# A fitted model's guesses for possibly hypothetical materials (not calculations)

| Crystal | Symmetry | Functional | Theoretical maximum power conversion efficiency of a 0.5 μm thick solar cell from direct absorption [%] |
|---|---|---|---|
| Mn2Te7O17Cl2 | P1 | ML-r2SCAN shifted to the HSE06 gap | 2.5 |
| BiOsO4 | P-1 | ML-r2SCAN+U shifted to the HSE06 gap | 27.8 |
| LaInOSe2 | Aem2 | ML-r2SCAN shifted to the HSE06 gap | 17.2 |
| Li3V2Ag3Te9Se9 | P2_1 | ML-r2SCAN+rVV10 shifted to the HSE06 gap | 27.8 |
| KVO2 | Cmcm | ML-r2SCAN shifted to the HSE06 gap | 7.0 |
| ScTi2BiSe2O5 | Amm2 | ML-r2SCAN shifted to the HSE06 gap | 15.6 |
| LaPaTiO6 | P-31c | ML-r2SCAN shifted to the HSE06 gap | 0.0 |
| Ba7Si(SbO3)6 | R-3 | ML-r2SCAN shifted to the HSE06 gap | 1.4 |